Estimates for ideal, clean interfaces

tetragonal CoSn2(100) on hexagonal Mg(0001) / ML-predicted r2SCAN+rVV10 / work of separation 1.52 J/m²
rock-salt MgO(100) on cubic CsH(100) / ML-predicted r2SCAN+rVV10 / work of separation 0.28 J/m²
orthorhombic HfTe5(010) on tetragonal Cu2S(102) / ML-predicted r2SCAN+rVV10 (remark: this method failed a lab check: work of separation) / work of separation 0.44 J/m²
hexagonal ZrNi3(0001) on CaCu5-type ThIr5(0001) / ML-predicted r2SCAN+rVV10 / work of separation 5.39 J/m²
P4/nmm NaMgAs(001) on P42/m PdS(101) / ML-predicted r2SCAN+rVV10 / work of separation 0.98 J/m²
cubic BP(110) on orthorhombic Au2O3(010) / ML-predicted r2SCAN+rVV10 / work of separation 3.62 J/m²
hexagonal TlInS2(0001) on trigonal CaMg2As2(0001) / ML-predicted r2SCAN+rVV10 / work of separation 0.29 J/m²
trigonal ZrTe2(0001) on hexagonal Sc2O2S(0001) / ML-predicted r2SCAN+rVV10 (remark: this method failed a lab check: work of separation) / work of separation 0.26 J/m²
α-Pt2Si(112) on cubic MgAl2O4(110) / ML-predicted r2SCAN+rVV10 (remark: this method failed a lab check: work of separation) / work of separation 1.23 J/m²
P-6m2 WC(10-11) on Fm-3m Na2O(110) / ML-predicted r2SCAN+rVV10 (remark: this method failed a lab check: work of separation) / work of separation 1.85 J/m²
hexagonal Ta2AlC(0001) on cubic YPd3(110) / ML-predicted r2SCAN+rVV10 / work of separation 4.45 J/m²
Pm-3m CuAu3(111) on P-6m2 TaN(10-11) / ML-predicted r2SCAN+rVV10 / work of separation 3.61 J/m²
fcc Cu(100) on tetragonal Ta2B(001) / ML-predicted r2SCAN+rVV10 / work of separation 4.35 J/m²
cubic K2O(111) on orthorhombic Rb2Se3(110) / ML-predicted r2SCAN+rVV10 / work of separation 0.44 J/m²
Pbcn AlTaO4(010) on I-42d SiO2(101) / ML-predicted r2SCAN+rVV10 / work of separation 2.57 J/m²
Pnnm CaCl2(010) on I41/amd TiO2(101) / ML-predicted r2SCAN+rVV10 / work of separation 0.43 J/m²
tetragonal InBi(102) on tetragonal CdAs2(110) / ML-predicted r2SCAN+rVV10 (remark: this method failed a lab check: work of separation) / work of separation 0.9 J/m²
α-Pt2Si(100) on orthorhombic La2TiO5(100) / ML-predicted r2SCAN+rVV10 (remark: this method failed a lab check: work of separation) / work of separation 1.71 J/m²
P6222 NbGe2(10-10) on P4mm BaTiO3(100) / ML-predicted r2SCAN+rVV10 (remark: this method failed a lab check: work of separation) / work of separation 1.88 J/m²
Ni(001)/CrB-type VB(101) interface / ML-predicted r2SCAN+rVV10 (remark: this method has passed no lab check, and failed one on pairs that react) / work of separation 4.71 J/m²
Pm-3m CsCl(100) on Fm-3m SrO(100) / ML-predicted r2SCAN+rVV10 / work of separation 0.3 J/m²
Y(0001)/HfO2(101) (tetragonal zirconia type) interface / ML-predicted r2SCAN+rVV10 (remark: this method failed a lab check: a work of adhesion's change between two substrates) / work of separation 2.13 J/m²
bcc Cr(100) on bcc Na(111) / ML-predicted r2SCAN+rVV10 / work of separation 1.01 J/m²
Pm-3m VRh3(100) on Fd-3m ZrW2(111) / ML-predicted r2SCAN+rVV10 / work of separation 5.8 J/m²
Pm-3m NdCd(110) on I-42m Cu2CdSnTe4(101) / ML-predicted r2SCAN+rVV10 (remark: this method failed a lab check: work of separation) / work of separation 1.7 J/m²
Ag(111)/B-terminated aluminium diboride-type ScB2(11−21) interface / ML-predicted r2SCAN+rVV10 (remark: this method has passed no lab check, and failed one on pairs that react) / work of separation 2.28 J/m²
oP10-CrB4(001) on orthorhombic KO(111) / ML-predicted r2SCAN+rVV10 (remark: this method failed a lab check: work of separation) / work of separation 0.59 J/m²
hexagonal TlInS2(0001) on cubic SrTiO3(100) / ML-predicted r2SCAN+rVV10 / work of separation 0.3 J/m²
bcc Cs(110) on β-Ta2N(10-10) / ML-predicted r2SCAN+rVV10 / work of separation 0.88 J/m²
P41212 SiO2(001) on R-3 CaPdF6(10-11) / ML-predicted r2SCAN+rVV10 / work of separation 1.45 J/m²
orthorhombic Ir2Si(010) on Chevrel-phase Mo3Te4(10-11) / ML-predicted r2SCAN+rVV10 / work of separation 1.34 J/m²
orthorhombic KAuO2(010) on tetragonal InGaAs2(100) [zincblende (110)] / ML-predicted r2SCAN+rVV10 / work of separation 0.28 J/m²